Machine-learning estimates, not calculations

At the ML-estimated r2SCAN+rVV10 level, Pd4Se (100) on top of CuAl (10-1) shows a W_sep of 4.18 J/m^2.